A fitted model's guesses (not calculations).

La4Se7O (No. 1) | ML-r2SCAN | modulus of elasticity in shear 33.8 GPa
P4/nmm PbBrF(001) on I-42m Ag2MgSnS4(001) | ML-r2SCAN+rVV10 (remark: this method failed a lab check) | W_sep 0.34 J/m2